# Approximate values from a learned model

We ran ML-r2SCAN, quasi-harmonic to first order on Au₈La₄Pd₅Pt₁₅ (No. 147) and found that its α_V/3 at room temperature (r2SCAN) is 11.3 ×10⁻⁶ K⁻¹.

We ran ML-r2SCAN, quasi-harmonic to first order on Ag₄Ca₃Y (No. 123) and found that its α_V/3 at room temperature (r2SCAN) is 17.8 ×10⁻⁶ K⁻¹.

When Mg₂O₄Zr (No. 91) is calculated with ML-r2SCAN, quasi-harmonic to first order, the α_V/3 at room temperature (r2SCAN) is 7.2 ×10⁻⁶ K⁻¹.

When RhSb2 (P21/c) is calculated with ML-r2SCAN, quasi-harmonic to first order, the α_V/3 at room temperature (r2SCAN) is 8.0 ×10⁻⁶ K⁻¹.

When L-LiO₈Ta₃ is calculated with ML-r2SCAN, quasi-harmonic to first order, the α_V/3 at room temperature (r2SCAN) is 8.7 ×10⁻⁶ K⁻¹.

We ran ML-r2SCAN, quasi-harmonic to first order on C₂Ca₂GaN₅ (No. 82) and found that its α_V/3 at room temperature (r2SCAN) is 7.6 ×10⁻⁶ K⁻¹.

We ran ML-r2SCAN, quasi-harmonic to first order on NbO₆ReY (No. 149) and found that its α_V/3 at room temperature (r2SCAN) is 4.0 ×10⁻⁶ K⁻¹.

When GeTi₂ (No. 189) is calculated with ML-r2SCAN+rVV10, quasi-harmonic to first order, the α_V/3 at room temperature (r2SCAN) is 8.2 ×10⁻⁶ K⁻¹.

When Gd₃LuO₆ (No. 148) is calculated with ML-r²SCAN, the average linear thermal expansion coefficient at room temperature is 6.4 ×10⁻⁶ K⁻¹.

We ran ML-r²SCAN on B₂Li₃ (No. 166) and found that its average linear thermal expansion coefficient at room temperature is 26.4 ×10⁻⁶ K⁻¹.

We ran ML-r2SCAN, quasi-harmonic to first order on Co₈Fe₃MgSn₄W₂ (No. 123) and found that its α_V/3 at room temperature (r2SCAN) is 10.5 ×10⁻⁶ K⁻¹.

We ran ML-r2SCAN, quasi-harmonic to first order on Ge₃O₄Se₄Si (No. 81) and found that its α_V/3 at room temperature (r2SCAN) is 9.5 ×10⁻⁶ K⁻¹.

When CaHfMgN₄Si (No. 215) is calculated with ML-r2SCAN, quasi-harmonic to first order, the α_V/3 at room temperature (r2SCAN) is 4.9 ×10⁻⁶ K⁻¹.

We ran ML-r²SCAN on AlMnO₄Sc (No. 14) and found that its average linear thermal expansion coefficient at room temperature is 6.8 ×10⁻⁶ K⁻¹.

We ran ML-r2SCAN, quasi-harmonic to first order on V4Li4Si7 (I4/mmm) and found that its α_V/3 at room temperature (r2SCAN) is 13.3 ×10⁻⁶ K⁻¹.

We ran ML-r2SCAN, quasi-harmonic to first order on Al₃B₈Li (No. 191) and found that its α_V/3 at room temperature (r2SCAN) is 10.2 ×10⁻⁶ K⁻¹.

We ran ML-r2SCAN, quasi-harmonic to first order on O₆SZr (No. 62) and found that its α_V/3 at room temperature (r2SCAN) is 8.0 ×10⁻⁶ K⁻¹.

When Ta4Mo3 (I4/mmm) is calculated with ML-r2SCAN+rVV10, quasi-harmonic to first order, the α_V/3 at room temperature (r2SCAN) is 5.6 ×10⁻⁶ K⁻¹.

When HfNiSi (P-62m) is calculated with ML-r2SCAN+rVV10, quasi-harmonic to first order, the α_V/3 at room temperature (r2SCAN) is 8.4 ×10⁻⁶ K⁻¹.

When Nb₆ScSe₁₇Y₂ (No. 2) is calculated with ML-r2SCAN+rVV10, the average linear thermal expansion coefficient at room temperature is 12.3 ×10⁻⁶ K⁻¹.

We ran ML-r2SCAN, quasi-harmonic to first order on Pt₈W (No. 139) and found that its α_V/3 at room temperature (r2SCAN) is 8.8 ×10⁻⁶ K⁻¹.

When MgO₂Ti₃ (No. 194) is calculated with ML-r2SCAN, quasi-harmonic to first order, the α_V/3 at room temperature (r2SCAN) is 8.8 ×10⁻⁶ K⁻¹.

We ran ML-r²SCAN on Ba₂O₇Ru₂Sn (No. 55) and found that its average linear thermal expansion coefficient at room temperature is 9.2 ×10⁻⁶ K⁻¹.

We ran ML-r2SCAN, quasi-harmonic to first order on Al₆Au₂₉CrPd₃ (No. 186) and found that its α_V/3 at room temperature (r2SCAN) is 15.7 ×10⁻⁶ K⁻¹.